# Surrogate-model predictions for possibly hypothetical materials

PaAs(100) grown on Cu2ZnSnS4(001)
functional: ML-r2SCAN+rVV10
remark: this method failed a lab check
ideal work of separation: 2.02 J m-2

P4/nmm BiOI(001) on Pnnm FeP2(001)
functional: ML-r2SCAN+rVV10
remark: this method failed a lab check
ideal work of separation: 0.47 J m-2

In(101) grown on SrCN2(01-12), coincidence cell 2
functional: ML-r2SCAN+rVV10
remark: this method failed a lab check
ideal work of separation: 0.46 J m-2

I-42d AgGaS2(110) on Pm-3n V3Sn(100)
functional: ML-r2SCAN+rVV10
remark: this method failed a lab check
ideal work of separation: 2.39 J m-2

P41212 SiO2(001) on Fm-3m Mg2Sn(111)
functional: ML-r2SCAN+rVV10
remark: this method failed a lab check
ideal work of separation: 1.80 J m-2

YAlO3(100) grown on LaTe(100)
functional: ML-r2SCAN+rVV10
remark: this method failed a lab check
ideal work of separation: 1.11 J m-2

Fm-3m Co(100) on P63/mmc AgAlO2(10-10)
functional: ML-r2SCAN+rVV10
remark: this method failed a lab check
ideal work of separation: 1.62 J m-2

TiSi2(001) (Fddd) grown on CaZn2P2(0001)
functional: ML-r2SCAN+rVV10
remark: this method failed a lab check
ideal work of separation: 1.48 J m-2

trigonal GeO2(10-10) grown on BaMg2Sb2(0001)
functional: ML-r2SCAN+rVV10
remark: this method failed a lab check
ideal work of separation: 2.08 J m-2

WSe2(0001) grown on BaSnO3(110)
functional: ML-r2SCAN+rVV10
remark: this method failed a lab check
ideal work of separation: 0.36 J m-2

Fe3Al2Si4(010) grown on Ge2Sb2Te5(0001)
functional: ML-r2SCAN+rVV10
remark: this method failed a lab check
ideal work of separation: 1.36 J m-2

LaOF(001) grown on SrCN2(11-20)
functional: ML-r2SCAN+rVV10
remark: this method failed a lab check
ideal work of separation: 1.04 J m-2